Fm-3m MgO(100) on Pm-3m PbTiO3(100), fit 2 by ML-r2SCAN+rVV10 with HSE06 band edges -> valence offset (film less substrate) -0.59 eV
orthorhombic MgB7(011)/cubic Xe(100) by ML-r2SCAN+rVV10 with HSE06 band edges -> valence offset (film less substrate) 2.59 eV
orthorhombic GeS(100)/cubic BeSe(100) by ML-r2SCAN+rVV10 with HSE06 band edges -> valence offset (film less substrate) -0.01 eV
Pnma K2SO4(100) on P42/mnm TiO2(100) by ML-r2SCAN+rVV10 with HSE06 band edges -> valence offset (film less substrate) 0.63 eV